Estimates, from a fitted model

For each compound: ML-estimated bulk modulus K [gigapascals]; ML-estimated formation enthalpy [eV/atom]; ML-estimated thermal conductivity [W/(cm K)]
Ni$_{2}$Mo$_{3}$C$_{0.66}$N$_{0.34}$ [No. 213], 334, -0.16, 0.087
Ni2Mo3C0.4N0.6, 342, -0.18, 0.105
antimony oxybromide, 25.0, -1.13, 0.0148
Ag$_{2}$VAsO$_{6}$, 58, -1.40, 0.0117
Ni$_{0.1}$Au$_{0.9}$, 169, 0.03, 1.10
Fe$_{2}$Mo$_{9}$Ba, 180, 0.10, 0.119
RhOs4, 367, -0.02, 0.81
TeLaO$_{2}$Br, 53, -2.38, 0.0143
GaSm$_{3}$K$_{3}$H$_{15}$, 31.9, -0.45, 0.0167
Cs0.8K0.2F, 26.4, -2.88, 0.0069
titanium orthosilicate, 173, -3.20, 0.061
Tl$_{4}$Nb$_{2}$O$_{11}$, 145, -1.65, 0.0247
Sn$_{0.75}$Ge$_{0.25}$, 52, 0.00, 0.058
Zn$_{0.44}$Mn$_{0.56}$, 93, -0.10, 0.155
TaNaP$_{2}$O$_{8}$, 37.5, -2.68, 0.0310
Cr$_{4}$VLuTe$_{10}$, 45.4, -0.53, 0.0099
Cs$_{2.85}$K$_{0.15}$B$_{3}$Se$_{10}$, 14.3, -0.65, 0.0076
Sc$_{2}$Na$_{2}$Si$_{3}$H$_{4}$O$_{12}$, 69, -2.70, 0.0232
Nb$_{2}$CsPO$_{8}$, 71, -2.73, 0.0176
AlV2, 145, -0.19, 0.227
Ba0.92Ni4Sb8.72Sn3.28, 79, -0.33, 0.137
GeS$_{4}$SnTi$_{3}$, 76, -1.21, 0.071
Rb$_{0.02}$Na$_{0.98}$Fe$_{4}$Sb$_{12}$, 89, -0.12, 0.0174
Ag0.5K1.5Cu0.925Co0.05O2, 41.3, -1.13, 0.0162